Q: What does ML-r²SCAN give for a Ni3B contact on Ge(001)?
A: The interfacial energy per unit area (γ_int) is 0.82 J m⁻².

Task: estimate the ML-r²SCAN result for Sc3Si5 on GaN(0001).
Answer: interfacial energy per unit area (γ_int) -0.23 J m⁻²

Task: estimate the ML-r²SCAN result for ZrSi on N-terminated diamond(001).
Answer: interfacial energy per unit area (γ_int) 2.05 J m⁻²

Q: What does ML-r²SCAN give for a Mg contact on CdZnTe2(001)?
A: The interfacial energy per unit area (γ_int) is -0.44 J m⁻².

Task: estimate the ML-r²SCAN result for a CaGe2 contact on 3C-SiC(001).
Answer: interfacial energy per unit area (γ_int) 1.51 J m⁻²

Q: What does ML-r²SCAN give for a LaSe contact on Si(111), with Ge segregation?
A: The interfacial energy per unit area (γ_int) is 0.66 J m⁻².

Q: What does ML-r²SCAN give for a ZrNi contact on AlN(000-1)?
A: The interfacial energy per unit area (γ_int) is 1.83 J m⁻².

Q: What does ML-r²SCAN give for an Au3Cu contact on c-BN(110)?
A: The interfacial energy per unit area (γ_int) is 3.75 J m⁻².

Q: What does ML-r²SCAN give for an YB2 contact on InGaP2(001)?
A: The interfacial energy per unit area (γ_int) is -0.07 J m⁻².

Q: What does ML-r²SCAN give for a K contact on β-Ga2O3(001)?
A: The interfacial energy per unit area (γ_int) is -0.79 J m⁻².

Task: estimate the ML-r²SCAN result for a Lu3Si5 contact on ZnTe(110).
Answer: interfacial energy per unit area (γ_int) 0.10 J m⁻²

Q: What does ML-r²SCAN give for a PdAs2 contact on 4H-SiC(000-1)?
A: The interfacial energy per unit area (γ_int) is 1.69 J m⁻².